Approximate values: calculated results with some random noise added.

For Al- or Ga-site Mn at the Al₀.₅Ga₀.₅As-on-GaAs(001) interface (1.56 × 10¹⁴ atoms per square centimeter), the approximate HSE06 partition energy (inside Al0.5Ga0.5As less inside GaAs) is about 0.1 eV.
The partition energy (inside Si0.5Ge0.5 less inside Ge) obtained with approximate HSE06 for substitutional C on Ge or Si sites at the Si₀.₅Ge₀.₅/Ge(001) interface (1.55 × 10¹⁴ atoms per square centimeter) (remark: the alloy is an ordered stand-in) is -0.18 eV.
The approximate r2SCAN data give the partition energy (inside GaAs less inside Ge) for an interstitial fluorine impurity at the film-substrate interface of GaAs on Ge(001) (1.55 × 10¹⁴ atoms per square centimeter) as about -0.30 eV.
The approximate r2SCAN partition energy (inside AlN less inside GaN) for Al- or Ga-site Si at the AlN-on-GaN(0001) interface (2.85 × 10¹⁴ atoms per square centimeter) is 0.69 eV.
Approximate r2SCAN | Te_P at the In₀.₅Al₀.₅P/In₀.₅Ga₀.₅P(001) interface (1.55 × 10¹⁴ atoms per square centimeter) | partition energy (inside In0.5Al0.5P less inside In0.5Ga0.5P) | about 0.09 eV
Checked the approximate r2SCAN partition energy (inside In0.5Ga0.5As less inside InP) for Ga- or In-site Al at the In₀.₅Ga₀.₅As-on-InP(001) interface (1.43 × 10¹⁴ atoms per square centimeter) and got 0.10 eV.
